Rough figures, taken from calculations and perturbed at random

{"formula": "polar orthorhombic HfO2", "case": "La_Hf substitution next to a Si_Hf substitution", "xc": "approximate HSE06", "pair binding energy at total charge -1 [eV]": 0.73}
{"formula": "HfZrO4", "sg": "Pc", "case": "nearest-neighbor pair of a vacancy on the O site and Sr at a Hf site, an ordered alloy", "xc": "approximate HSE06", "-1/-2 level relative to the VBM [eV]": 4.77}
{"formula": "4H-SiC", "case": "B on C's site next to B on C's site", "xc": "approximate HSE06", "association energy for B_C(-1) + B_C(-1) → B_C–B_C(-2) [eV]": -0.36}
{"formula": "β-Ga2O3", "sg": "C2/m", "case": "gallium vacancy beside titanium replacing a gallium atom", "xc": "approximate HSE06", "remark": "v_Ga(+2) can rearrange into a lower defect; the host may rearrange around v_Ga(+2); v_Ga can rearrange into a lower defect", "binding energy (positive if they attract) (Fermi level at the host's own trapped hole's level) [eV]": -1.2}
{"formula": "ZrN", "sg": "Fm-3m", "case": "Ge_Zr bound to a nearest-neighbour Zr vacancy, rock-salt", "xc": "approximate r2SCAN", "activation energy for migration (in all three dimensions) [eV]": 3}
{"formula": "alpha-Al2O3", "sg": "R-3c", "case": "Zn replacing an Al atom paired with the Al vacancy", "xc": "approximate HSE06", "remark": "Zn_Al–v_Al can rearrange into a lower defect", "transition level below conduction band (-2/-3) [eV]": 5.81}
{"formula": "monoclinic ZrO2", "case": "Ge at a site normally held by Zr and substitutional Ge on the Zr site on neighbouring sites", "xc": "approximate HSE06", "charge transition level (0/-2) below the conduction band minimum [eV]": 1.64}
{"formula": "wurtzite GaN", "case": "interstitial N adjacent to Si at a site normally held by Ga", "xc": "approximate HSE06", "CBM-referenced depth of ε(+1/0) [eV]": 1.51}
{"formula": "diamond cubic Si", "sg": "Fd-3m", "case": "one S atom in place of a host Si atom in the first coordination shell of In occupying one Si site", "xc": "approximate HSE06", "binding energy of the pair in charge state +1 [eV]": 1.49}
{"formula": "wurtzite AlN", "case": "S on N's site next to Zr on Al's site", "xc": "approximate HSE06", "charge transition level (+2/+1) below the conduction band minimum [eV]": 2.06}
{"formula": "wurtzite BeO", "case": "-1 state of interstitial B atoms", "xc": "approximate HSE06", "migration barrier (within the (0 0 1) plane) [eV]": 0.86}
{"formula": "zinc-blende GaAs", "case": "In on Ga's site next to O on As's site", "xc": "approximate HSE06", "ε(+1/-1) − E_V [eV]": 1.22}
{"formula": "h-BN", "sg": "P63/mmc", "case": "Be on B's site next to C on N's site", "xc": "approximate HSE06", "defect-pair binding energy for Be_B(-1) + C_N(-1) → Be_B–C_N(-2) [eV]": -2.07}